About these data: all values are estimated by a machine-learned model of the named method and are neither calculated nor measured. Some random noise has been added.

The surrogate HSE06 association energy (energy released on pairing, with all species neutral) for zinc-blende AlAs containing C occupying one As site and interstitial Sc as nearest neighbours is 1.9 eV.
Next is a single Ga atom replacing Si at the boundary between Si(111) and a film of Ni3Sn4 (relaxed from COD 2106093) (remark: an idealized interface), where surrogate r2SCAN puts the bulk-to-interface transfer energy (dopant energy at the best interface site minus that in the semiconductor) at about -1.2 eV.
The relaxed work of separation (cost per unit area of detaching the film, with the impurity on the more favourable face) for Ti-ended Ti5Si3(0001) (Mn5Si3 structure) covered first with 4.2e14 B atoms per square centimetre and then with Al(111) (remark: this method has passed no lab check, and failed one on pairs that react), according to surrogate r2SCAN+rVV10, is 2.60 J/m².
Surrogate r2SCAN+rVV10 predicts the film-substrate work of separation (including relaxation, with the impurity remaining on the surface where it is more stable) for a layer of Sb(0001) on a substrate of MgTiO3(10-14) (ilmenite structure) with B at a dose of 5.3e14 cm^-2 sandwiched between them (remark: this method failed a lab check: a work of adhesion's change between two substrates) to be 0.45 J/m2.
The surrogate HSE06 number for the defect binding energy (pair and separate parts all uncharged, positive means bound) of the nearest-neighbour configuration of a single O vacancy and one Ta atom in place of a host Zn atom in crystalline InGaZnO4, with Ga and Zn ordered in rows is about -0.4 eV.
With exchange and correlation described by surrogate r2SCAN, the solute segregation energy (energy with the dopant at its preferred interface site less that with it in the semiconductor) for interstitial B at the Si(110) face beneath a layer of HfMo2 (remark: an idealized interface) is about -4.61 eV.
What does surrogate HSE06 give for the interstitial binding energy (relative to the existing neutral cluster and a distant neutral interstitial, positive if bound) of germanium containing an interstitial Mo atom attached to a dopant-vacancy complex of composition As3V? 2.48 eV.
If you need the relaxed work of separation (cost per unit area of detaching the film, with the impurity on the more favourable face) for the Sn(100)/Fe2P-type Pd2Si(10-11) interface after the addition of C at a dose of 2.3e14 cm^-2 (remark: this method has passed no lab check, and failed one on pairs that react), surrogate r2SCAN+rVV10 gives 1.6 J/m2.
Note on the nearest-neighbour pair of an extra C atom between lattice sites and the C_i defect in C: pair binding strength (energy by which the neutral pair lies below its separate neutral constituents) with surrogate HSE06 is 3.2 eV.
The surrogate r2SCAN data give the interface segregation energy for the Ta_i defect at the PtGe/Si(001) interface (remark: an idealized interface) as -2.2 eV.
